A fitted model's guesses for known or invented materials:

[an ML model of the study of adsorption in HSE06 (starting from r2SCAN's structures)] Hf5TiZn6Sn3 (P3m1), (0001) slab: adsorption energy of CO by HSE06 = -2.31 eV